Values estimated by a neural network for real and hypothetical materials (not calculations)

Ga3CuGe3Pt12W [P3m1]; ML-r²SCAN; TD: 254 K
Zr6PtAs2 [P-62m]; ML-r²SCAN; TD: 355 K